Neural-network predictions for real and hypothetical materials.

## Nb8ZnCdAs4P4 [R3m]
ML-DFT-PBEsol results
V/N: 17 Å^3/atom

## Pd2RuNbO6 [C2/m]
ML-DFT-r2SCAN results
V/N: 12 Å^3/atom

## Y₂GeZr [R3̄m, rhombohedral]
ML-DFT-r2SCAN results
V/N: 25 Å^3/atom

## CaV₄Se₈ [C2/m, monoclinic]
ML-DFT-r2SCAN results
V/N: 24 Å^3/atom

## VGe₃Ru₁₂ [Pnma, orthorhombic]
ML-DFT-r2SCAN results
V/N: 13 Å^3/atom

## C₇H₈O₂S [P2₁/c, monoclinic]
ML-DFT-r2SCAN results
V/N: 9.8 Å^3/atom

## Y₃Sn₂PtTe₆ [P3̄m1, trigonal]
ML-r2SCAN+rVV10 results
V/N: 31 Å^3/atom

## Ho2TaFeSi2 [P4/nmm]
ML-DFT-PBEsol results
V/N: 18 Å^3/atom